A fitted model's guesses (not first-principles results)

Y$_3$MgSc$_3$In$_2$Ag$_5$ (space group P$\bar{3}$m1, trigonal)
functional: ML-r²SCAN
imaginary dielectric function ε$_2$ (interband only) at 1.5 eV: 18.2

Dy$_2$Pt$_2$Pb (space group P4/mbm, tetragonal)
functional: ML-r²SCAN
imaginary dielectric function ε$_2$ (interband only) at 1.5 eV: 21.6

Ga$_2$Pd$_2$AgRh$_5$ (space group P4/mbm, tetragonal)
functional: ML-r²SCAN
imaginary dielectric function ε$_2$ (interband only) at 1.5 eV: 29.9

Mo$_4$Sn$_2$C (space group Pbam, orthorhombic)
functional: ML-r²SCAN
imaginary dielectric function ε$_2$ (interband only) at 1.5 eV: 28.9

SrCu$_6$Hf$_2$ (space group P4/mmm, tetragonal)
functional: ML-r²SCAN
imaginary dielectric function ε$_2$ (interband only) at 1.5 eV: 23.0

Pd$_4$InZn$_8$ (space group Pmm2, orthorhombic)
functional: ML-r²SCAN
imaginary dielectric function ε$_2$ (interband only) at 1.5 eV: 18.1

ScPd$_2$ (space group Fd$\bar{3}$m, cubic)
functional: ML-r²SCAN
imaginary dielectric function ε$_2$ (interband only) at 1.5 eV: 30.8

CaNiIr$_2$Ga$_4$ (space group R$\bar{3}$m, rhombohedral)
functional: ML-r²SCAN
imaginary dielectric function ε$_2$ (interband only) at 1.5 eV: 23.0